Machine-learning estimates, not calculations

## rhombohedral LaAlO3 (R-3c), Lu on La's site next to Na on Al's site
estimated HSE results
E_bind (energy released on pairing) for Lu_La⁰ + Na_Al⁰ → (Lu_La-Na_Al)⁰: 0.41 eV

## ZrO2 (P42/nmc), B migration by the interstitial mechanism, tetragonal, charge -1
ML-predicted r²SCAN results
migration barrier: 1.58 eV

## β-silicon nitride, diffusion of interstitial S, q=+2
ML-predicted r²SCAN results
migration barrier: 0.59 eV

## bixbyite indium oxide (Ia-3), C_O-O_i associate
ML-HSE results
E_bind (energy released on pairing) for Fermi level in the middle of the gap: 2.93 eV